* GeC [P-3m1], (01-13) surface: ML-r²SCAN surface energy γ 2.00 J/m2